Estimates for ideal, clean interfaces

ML-predicted r²SCAN+rVV10 run on Ti2GaN(0001) [P6_3/mmc]/InS(010) [Pnnm] (remark: this method failed a lab check: work of separation) finished: work of separation = 3.73 J/m^2
ML-predicted r²SCAN+rVV10 run on FeNi(001) [P4/mmm]/LaRu2(110) [Fd-3m] finished: work of separation = 3.96 J/m^2
ML-predicted r²SCAN+rVV10 run on Pb(111) [Fm-3m]/Cs(100) [Im-3m] finished: work of separation = 0.66 J/m^2
ML-predicted r²SCAN+rVV10 run on F-43m ZnSe(100) on Fm-3m BaTe(100) finished: work of separation = 0.57 J/m^2
ML-predicted r²SCAN+rVV10 run on Ge2Sb2Te5(0001) [P-3m1]/Hf2N2S(0001) [P-3m1] finished: work of separation = 0.33 J/m^2
ML-predicted r²SCAN+rVV10 run on K2Te(111) [Fm-3m]/CaPtF6(01-12) [R-3] finished: work of separation = 0.74 J/m^2
ML-predicted r²SCAN+rVV10 run on Al(111) on Pd2Si(10−11) (Fe2P structure) (remark: this method has passed no lab check, and failed one on pairs that react) finished: work of separation = 2.71 J/m^2
ML-predicted r²SCAN+rVV10 run on ErMg(110) [Pm-3m]/ZrO2(100) [Pca2_1] (remark: this method failed a lab check: work of separation) finished: work of separation = 2.13 J/m^2
ML-predicted r²SCAN+rVV10 run on Dy(0001) [P6_3/mmc]/Hf2N2S(0001) [P-3m1] (remark: this method failed a lab check: work of separation) finished: work of separation = 3.09 J/m^2
ML-predicted r²SCAN+rVV10 run on Te(10-10) [P3_121]/MgF2(100) [P4_2/mnm] finished: work of separation = 0.27 J/m^2
ML-predicted r²SCAN+rVV10 run on In(001) [I4/mmm]/MoO2(010) [P2_1/c] finished: work of separation = 0.97 J/m^2
ML-predicted r²SCAN+rVV10 run on NbSi2(0001) [P6_222]/Rb2Se(111) [Fm-3m] (remark: this method failed a lab check: work of separation) finished: work of separation = 0.45 J/m^2
ML-predicted r²SCAN+rVV10 run on Ta5Ge3(110) [I4/mcm]/Pd2Ge(11-21) [P-62m] finished: work of separation = 3.72 J/m^2
ML-predicted r²SCAN+rVV10 run on TiN(100) [Fm-3m]/Er(0001) [P6_3/mmc] finished: work of separation = 2.54 J/m^2
ML-predicted r²SCAN+rVV10 run on Pm-3m ZrIr3(100) on Cmc21 MoP2(010) finished: work of separation = 3.82 J/m^2
ML-predicted r²SCAN+rVV10 run on Fm-3m Ag(100) on Im-3m Cs(100) finished: work of separation = 0.78 J/m^2